formula & symmetry & system & theory & remark & result \\
\hline
RbBSeS & P63/mmc & - & ML-r2SCAN+rVV10 & - & hole effective mass m_p* 1.1 mₑ \\
Pmn21 Cu2ZnSiS4(010)/Ia-3 In2O3(100) interface & - & - & ML-r2SCAN+rVV10 & this method failed a lab check & work per unit area to separate the interface into two free surfaces 1.0 J/m^2 \\
B2Mo3Si2V & C2/m, No. 12 & - & ML-DFT (r2SCAN) & - & elastic shear modulus 157 GPa \\
InO6PtSr2 & Fm-3m, No. 225 & (211) surface & ML-DFT (r2SCAN) & - & surface energy 1.3 J/m^2 \\
InPS4 & P-42c & (110) surface & ML-r2SCAN+rVV10 & - & surface energy 0.3 J/m^2 \\
Gd3HfNO5 & Cmc21, No. 36 & - & ML-r2SCAN and HSE06 & - & static k value 16 \\
interface of β-AlGaO3 with β-In0.5Al1.5O3 grown on β-Al0.25Ga1.75O3(001) & - & - & an ML model of a dielectric-dependent hybrid with spin–orbit coupling & this method failed a lab check & conduction-band edge of β-Al1.5In0.5O3 above that of β-AlGaO3 -0.1 eV \\
non-crystalline Zr27.6P4.9O67.5 & - & - & ML-r2SCAN with HSE06's shift & a learned potential made the glass; this method failed a lab check & predicted Tauc gap energy E_T 5.2 eV \\
Ta54V17 & Immm, No. 71 & (100) surface & ML-DFT (r2SCAN) & - & surface energy 2.7 J/m^2 \\
ScSe6Y3 & R-3, No. 148 & - & ML-DFT (r2SCAN) & - & r2SCAN-calculated ε_inf 6.4 \\
film of Ba on InAlP2(001) & - & - & ML-DFT (r2SCAN) & - & interface energy per unit area -1.9 J/m^2 \\
CuMoO4 & C2/c, No. 15 & (11-3) surface, from the bulk band edges & ML-r2SCAN+U & - & ionisation energy 7.7 eV \\
Pd3Sr2Zn & P63/mmc, No. 194 & - & ML-DFT (r2SCAN) & - & bulk modulus B 76 GPa \\
film of BaGe on SiGe(110) & - & - & ML-DFT (r2SCAN) & - & interface energy per unit area 0.5 J/m^2 \\
non-crystalline Al15.4Hf14Sc5.1Si2.2O63.2 & - & - & ML-DFT (r2SCAN) & a learned potential made the glass & static dielectric constant ε_0 14 \\
Ag6Ca2Cu3F18Zn & P2, No. 3 & - & ML-hybrid DFT (HSE06) & - & high-frequency dielectric constant 2.6 \\